{"compound": "tetragonal Au6Nb2Ti4Ta3Pu2", "space_group": "No. 115", "method": "ML-r2SCAN", "elastic modulus c12 [GPa]": 104}
{"compound": "ZrTi2Rh3", "space_group": "P321", "method": "ML-r2SCAN", "elastic modulus c12 [GPa]": 150}
{"compound": "trigonal Zr6Cu5Si2Ni3", "space_group": "No. 156", "method": "ML-r2SCAN", "elastic modulus c12 [GPa]": 112}
{"compound": "monoclinic PdNi4Co3", "space_group": "No. 12", "method": "ML-r2SCAN", "elastic modulus c12 [GPa]": 159}
{"compound": "monoclinic Ta17S2", "space_group": "No. 10", "method": "ML-r2SCAN+rVV10", "elastic modulus c12 [GPa]": 147}
{"compound": "monoclinic Zr2Se3", "space_group": "No. 11", "method": "ML-r2SCAN", "elastic modulus c12 [GPa]": 33}
{"compound": "monoclinic Zn11PdZr", "space_group": "No. 12", "method": "ML-r2SCAN", "elastic modulus c12 [GPa]": 75}
{"compound": "rhombohedral Co2Sb3", "space_group": "No. 167", "method": "ML-r2SCAN", "elastic modulus c12 [GPa]": 70}
{"compound": "Al2PGe", "space_group": "P21/m", "method": "ML-r2SCAN", "elastic modulus c12 [GPa]": 51}
{"compound": "orthorhombic Sr10Si17", "space_group": "No. 44", "method": "ML-r2SCAN", "elastic modulus c12 [GPa]": 27}
{"compound": "Sc5SiTe4", "space_group": "I4/m", "method": "ML-r2SCAN", "elastic modulus c12 [GPa]": 36}
{"compound": "TaVGaC", "space_group": "P63mc", "method": "ML-r2SCAN", "elastic modulus c12 [GPa]": 101}
{"compound": "Ru3Ga", "space_group": "P4/mmm", "method": "ML-r2SCAN", "elastic modulus c12 [GPa]": 183}
{"compound": "rhombohedral Au6Pd9NiZn3Ca4", "space_group": "No. 160", "method": "ML-r2SCAN", "elastic modulus c12 [GPa]": 85}
{"compound": "tetragonal HgSn8Cu14Be7K2Se32", "space_group": "No. 82", "method": "ML-r2SCAN", "elastic modulus c12 [GPa]": 42}
{"compound": "trigonal Ce2As3PH4O12", "space_group": "No. 164", "method": "ML-r2SCAN+rVV10", "elastic modulus c12 [GPa]": 41}